Learned estimates of DFT results for materials that may not exist.

When tetragonal AgAsIn2Te2 in I-4m2 is calculated with ML-DFT-r2SCAN, the static dielectric constant is 14.4.
When orthorhombic Mg2Na2O12P3Sc in Iba2 is calculated with ML-DFT-r2SCAN, the static dielectric constant is 9.2.
We ran ML-DFT-r2SCAN on rhombohedral H3KMgN2 in R3 and found that its static dielectric constant is 7.3.
When RbHfI3 in R-3 is calculated with ML-r²SCAN+U+rVV10 and PBEsol+U, the static dielectric constant is 8.1.
When orthorhombic CeNaO6Ti2 in Pmn2_1 is calculated with ML-DFT-r2SCAN, the static dielectric constant is 78.
When hexagonal CrF4Rb in P-62m is calculated with ML-r²SCAN+U and HSE06, the static dielectric constant is 5.78.
We ran ML-r²SCAN+U and HSE06 on triclinic Cu3Fe4O24P6 in P1 and found that its static dielectric constant is 9.5.
We ran ML-DFT-r2SCAN on Na3Al(NO2)6 in R-3m and found that its static dielectric constant is 5.23.
We ran ML-DFT-r2SCAN on tetragonal Ag14S29Sn7Te7Zr in I4/mmm and found that its static dielectric constant is 28.0.
We ran ML-r²SCAN+U and HSE06 on WSO4·H2O in C2/c and found that its static dielectric constant is 7.5.
We ran ML-DFT-r2SCAN on K2MgS2 in Ibam and found that its static dielectric constant is 7.4.
We ran ML-r²SCAN+rVV10 and PBEsol+U on monoclinic Br5CaKMn in C2/c and found that its static dielectric constant is 6.39.
We ran ML-DFT-r2SCAN on monoclinic strontium aluminum fluoride in P2_1/c and found that its static dielectric constant is 7.2.
We ran ML-r²SCAN and r²SCAN+rVV10 on monoclinic AuTe3TlZr in P2_1/m and found that its static dielectric constant is 30.8.
When orthorhombic BeF4NaRb in Pnma is calculated with ML-DFT-r2SCAN, the static dielectric constant is 5.42.
We ran ML-r²SCAN+U and HSE06 on triclinic AuCu15Gd7O32Ta in P1 and found that its static dielectric constant is 15.0.